A fitted model's guesses for known or invented materials (not simulated directly).

monolayer α-In$_{2}$Se$_{3}$ (octahedral In down)/Ti$_{2}$CCl$_{2}$ interface / ML-r2SCAN+rVV10 with HSE06 band edges (remark: this method failed a lab check) / E$_{c}$ − E$_{F}$ at the interface: -0.15 eV